Predictions of a model fitted to DFT for known or invented materials (not simulated directly):

Compound & Symmetry & System & Method & Remark & Result \\
\hline
Sr$_{12}$Sb$_{4}$S$_{9}$O$_{42}$ & P-1 & - & ML-DFT-HSE06 & - & ion-clamped dielectric constant 2.95 \\
Cmcm HfGe2(010) on R-3c MgCO3(10-14) & - & - & ML-r2SCAN+rVV10 with HSE06 band edges & this method failed a lab check & electron Schottky barrier 1.70 eV \\
Sc$_{2}$Cr$_{3}$O$_{12}$ & Pbcn & Zr$_\text{Sc}$ & ML-DFT-HSE06 & further charges may be stable & (+/0) defect level above the top of the valence band 2.93 eV \\
IrAg$_{7}$Cu$_{4}$ & P-3m1 & - & ML-DFT-r2SCAN & - & plasma frequency ω$_{p}$ 6.11 eV \\
WCu$_{2}$S$_{4}$ homobilayer & - & - & ML-r2SCAN+rVV10 & this method failed a lab check & separation work 0.277 J m⁻² \\
HgCd$_{2}$Te$_{2}$Se & Cmc2$_{1}$ & Rb$_\text{Se}$, in the growth that favours it most & ML-r2SCAN+rVV10 with HSE06 band edges & further charges may be stable & energy of defect formation with the Fermi level at the gap centre 1.77 eV \\
BaInOSe$_{2}$ & C2/m & - & ML-DFT-r2SCAN & without LO-TO splitting & highest optical phonon frequency at Γ 564 cm⁻¹ \\
C2/c ZnSiO3(100) on I4/mmm Ba2ZrO4(001) & - & - & ML-r2SCAN+rVV10 with HSE06 band edges & - & valence band offset ΔE$_{v}$ (positive if lower in the substrate) -1.14 eV \\
Y$_{7}$Ga$_{6}$Co$_{16}$ & C2/m & - & ML-DFT-r2SCAN & - & estimated energy band gap 0.00 eV \\
Ti$_{3}$C$_{2}$Cl$_{2}$ contact to MoSe$_{2}$ monolayer & - & - & ML-r2SCAN+rVV10 with HSE06 band edges & this method failed a lab check & electron Schottky barrier 0.82 eV \\
a-SiO$_{2}$/(Na,Lu)O$_{x}$/a-HfO$_{2}$ (Na:Lu = 75:25 in the interlayer) & - & - & ML-DFT-r2SCAN & a learned potential made the glass; this method failed a lab check; the HfO2 is largely crystalline & shift in threshold voltage -1.337 V \\
PbS$_{2}$ & Fd-3m & neutral V$_\text{Pb}$, Pb-rich & ML-DFT-r2SCAN & - & formation energy 2.64 eV \\
GaN(10-10) contacted by ErAu & - & - & ML-DFT-r2SCAN & - & interface energy -0.27 J m⁻² \\
BaCoN & Pnma & (111) surface & ML-DFT-r2SCAN & - & specific surface energy 0.70 J m⁻² \\
Sr$_{8}$HfTi$_{6}$SO$_{25}$ & C2/c & - & ML-DFT-r2SCAN & - & ion-clamped dielectric constant 5.00 \\
CdZn7Te8 & F-43m & Te migration by the interstitial mechanism, path: the easiest & ML-r2SCAN on a learned potential's paths & - & E$_{m}$ 0.17 eV \\
cubic ZnSe(110)/trigonal Pr$_{2}$O$_{3}$(0001) interface & - & - & ML-r2SCAN+rVV10 with HSE06 band edges & 4f levels left out & valence band offset ΔE$_{v}$ (positive if lower in the substrate) 1.50 eV \\
Ca$_{2}$YGa$_{2}$N$_{3}$ & I4/mmm & - & ML-DFT-r2SCAN & - & bulk modulus K 102 GPa \\
ZnInSbTe & R3m & Dy on Te's site & ML-DFT-HSE06 & further charges may be stable; 4f levels left out & (0/−) defect level above the top of the valence band 0.32 eV \\
VPt3 on BP(110) & - & - & ML-r2SCAN with HSE06 band edges & this method failed a lab check & electron Schottky barrier 1.34 eV \\
Ti$_{2}$TaW & P6$_{3}$mc & - & ML-DFT-r2SCAN & - & room-temperature resistivity 61 μΩ cm \\
6H hexagonal perovskite Ba$_{3}$SrTa$_{2}$O$_{9}$ & - & - & ML-DFT-r2SCAN & without LO-TO splitting & highest optical phonon frequency at Γ 823 cm⁻¹ \\
YOF & P4/nmm & vanadium-for-yttrium substitution & ML-r2SCAN with HSE06 band edges & further charges may be stable & (0/−) defect level above the top of the valence band 4.18 eV \\
MgSnO$_{2}$ & P6$_{3}$/mmc & - & ML-DFT-HSE06 & - & estimated energy band gap 1.33 eV \\